Machine-learning estimates, not calculations

compound; functional; work of separation W_sep [J/m2]
P63/mmc Ho(10-10) on Pnma PtGe(101); ML-predicted r2SCAN+rVV10; 3.7
Fm-3m ScS(100) on P63/mmc ZrNi3(10-10); ML-predicted r2SCAN+rVV10; 2.3
Ti3AlN(100)/LaTe(100); ML-predicted r2SCAN+rVV10; 1.3
R-3 ZnTiO3(0001) on R-3c IrF3(0001); ML-predicted r2SCAN+rVV10; 2.3